Estimated by a model fitted to DFT

estimated HSE06 predicts that a Mg_Al substitution paired with a Si_O substitution in α-Al2O3 has an energy released by the reaction Mg_Al(-1) + Si_O(+6) → Mg_Al–Si_O(+5) of 3.25 eV.

surrogate r2SCAN predicts that Ag_i, q = +2 in HfO2 in Pca21 (polar orthorhombic) has a migration barrier of 1.71 eV.

ML-HSE06 predicts that the first-neighbour pair formed by Ti substituting for In and N on the O sublattice in cubic In2O3 (remark: shallow levels aren't counted) has a +4/+3 thermodynamic level (from VBM) of 0.88 eV.

ML-HSE06 gives P on O's site next to Re on Si's site in Si2N2O in Cmc21 (remark: shallow levels aren't counted) a 0/-1 ionization level above the VBM of 4.19 eV.

estimated HSE06 gives S_O–V_O pair in charge state 0 in litharge-type SnO a migration barrier of 2.2 eV.

ML-predicted HSE06 predicts that a nearest-neighbor pair of Nb substituting for Si and Ga at a Si site in alpha-quartz SiO2 in P3221 (remark: shallow levels aren't counted) has a ε(+1/0) referenced to the valence band edge of 0.59 eV.

estimated HSE06 predicts that Hf on Zr's site next to In on Zr's site in m-ZrO2 has an association energy for Hf_Zr(0) + In_Zr(-1) → Hf_Zr–In_Zr(-1) of 0.01 eV.

ML-estimated HSE06 predicts that substitutional As on the Se sublattice diffusing with a Se vacancy, q = +1 in ZnSe (zinc-blende) has a diffusion barrier of 1.74 eV.

ML-predicted HSE06 predicts that the 1NN complex of an extra Mn atom between lattice sites with an extra N atom between lattice sites in wurtzite GaN has a charge-neutral pair binding energy of 1.76 eV.

ML-estimated HSE06 gives Ca on Ge's site next to interstitial F in tetragonal GeO2 (remark: shallow levels aren't counted) a transition level above valence band (-1/-2) of 1.64 eV.

ML-estimated HSE06 gives the nearest-neighbour configuration of the H_i defect and the Be interstitial in rhombohedral LaAlO3 in R-3c a complex binding energy for total charge +1 of 1.28 eV.

ML-estimated HSE06 gives a Ca_Zr substitution paired with calcium at a zirconium site in Hf0.5Zr0.5O2 in hafnia's polar orthorhombic form, with Hf and Zr in alternate (001) planes a binding energy for E_F pinned at mid-gap of -0.62 eV.

ML-estimated HSE06 predicts that a F_i interstitial beside Si in place of one C atom in diamond (C) (remark: shallow levels aren't counted) has an energy of the 0/-1 transition above the valence band top of 0.77 eV.

ML-estimated r2SCAN predicts that Hf_N–V_N pair in TiN (rock-salt) has a hopping barrier for long-range diffusion of 3.96 eV.

ML-predicted HSE06 gives the first-neighbour pair formed by Y occupying one Ga site and the As-on-O substitution in β-Ga2O3 (remark: shallow levels aren't counted) a +1/0 charge-state transition energy above the VBM of 2.5 eV.

ML-estimated HSE06 gives Si occupying one Sc site directly beside one In atom in place of a host Sc atom in cubic Sc2O3 a neutral-state association energy of 0.22 eV.